All values below are estimates from a machine-learned model of what the named method would give, not calculations or measurements. Some random noise has been added.

System: Bi(0001) deposited over Zr at 8.1 atoms per nm² on Sc-ended aluminium diboride-type ScB2(0001) (remark: this method has passed no lab check, and failed one on pairs that react); functional: surrogate r2SCAN+rVV10; relaxed interfacial work of separation: about 1.9 J/m2.
For baddeleyite-type HfO2(001) covered first with 13.3 atoms/nm² of C and then with Pt(111) (remark: not checked against measurements), surrogate r2SCAN gives the work of separation after relaxation as about 0.9 J/m2.
Surrogate r2SCAN | SrF2(110) (fluorite structure) coated with Pt(111), with 0.18 ML of C at the boundary (remark: not checked against measurements) | relaxed separation energy per unit area | about 0.42 J/m²
Applied to the Au(111)/NbN(001) (rock salt structure) interface after the addition of 8.4e14 atoms/cm² of S (remark: not checked against measurements), surrogate r2SCAN gives the work of separation (relaxed separated slabs minus the joined interface, per unit area, with the impurity on its preferred side) as about 0.25 J/m2.
The surrogate r2SCAN+rVV10 prediction for the separation energy per unit area (after relaxation, impurity kept on the side that minimizes the energy) of MnP-type NiSi(111) covered first with 9.7 atoms of N per square nanometre and then with NiAl(110) (remark: this method has passed no lab check, and failed one on pairs that react) is 2.33 J/m2.
Property: relaxed separation work; system: NiSi(111) (MnP structure) coated with Bi(0001), with 2.00 ML of Cl at the boundary (remark: this method has passed no lab check, and failed one on pairs that react); surrogate r2SCAN+rVV10 value: 1.0 J/m².
The short answer is that the surrogate r2SCAN film-substrate work of separation (including relaxation, with the impurity remaining on the surface where it is more stable) for Os(0001) bonded to PdCoO2(01-12) (delafossite structure) with S at 1/4 monolayer coverage in between (remark: not checked against measurements) is about 0.38 J/m².
For the Au(001)/scheelite-type HfGeO4(001) stack with H at 0.46 monolayer coverage between the layers (remark: not checked against measurements), the surrogate r2SCAN interfacial work of separation (both surfaces relaxed, impurity retained by the one that binds it more strongly) is 0.1 J/m2.
The relaxed separation work (lower of the values for leaving the impurity on the film or on the substrate) that surrogate r2SCAN+rVV10 assigns to the In(101)/C54-type TiSi2(010) interface with Cl impurities at 6.2e14 cm⁻² (remark: this method has passed no lab check, and failed one on pairs that react) is about 0.7 J/m2.
At the surrogate r2SCAN level, the work of adhesion (energy per area to part the interface into relaxed surfaces, leaving the impurity where the energy is lower) for the Sn(100)/rock salt-type TaN(001) stack with Cr at 8.3 atoms per nm² between the layers (remark: not checked against measurements) is 3.43 J/m².
The surrogate r2SCAN+rVV10 data give the relaxed work of adhesion for Al-ended AlB2(0001) (aluminium diboride structure) covered first with H at a coverage of 0.31 ML and then with Al(111) (remark: this method has passed no lab check, and failed one on pairs that react) as 1.46 J/m2.
The predicted interfacial work of separation (both surfaces relaxed, impurity retained by the one that binds it more strongly) for the interface between Pt(001) and Si2N2O(110) (sinoite structure) containing B at 6.9 atoms per nm² (remark: this method failed its lab check), using surrogate r2SCAN+rVV10, is 2.5 J/m2.
Within surrogate r2SCAN+rVV10, the interfacial work of separation for X1 oxyorthosilicate-type La2SiO5(100) covered first with Cl at a coverage of 0.59 ML and then with Rh(111) (remark: this method failed a lab check: a work of adhesion's change between two substrates) comes to 1.0 J/m².
The predicted relaxed separation energy per unit area for Cu(111) on MoSi-ended Mo3Si(001) (A15 structure) with N at a coverage of 0.12 ML trapped beneath the film (remark: not checked against measurements), using surrogate r2SCAN, is 2.5 J/m².
The surrogate r2SCAN+rVV10 result for the work of separation after relaxation of the K(110)/TiSi(001) (FeB structure) stack with 8.5 S atoms per square nanometre between the layers (remark: this method has passed no lab check, and failed one on pairs that react) is 0.9 J/m².
Our surrogate r2SCAN estimate of the relaxed adhesion energy (work per area to split the interface, minimized over which surface keeps the impurity) for the Bi(0001)/Sc-ended ScB2(0001) (aluminium diboride structure) stack with H impurities at 8.1e14 cm⁻² between the layers (remark: not checked against measurements) is about 0.44 J/m2.
Surrogate r2SCAN predicts the separation energy per unit area (after relaxation, impurity kept on the side that minimizes the energy) for baddeleyite-type ZrO2(-111) covered first with B at 11.3 atoms per nm² and then with Ag(001) (remark: not checked against measurements) to be 0.9 J/m2.
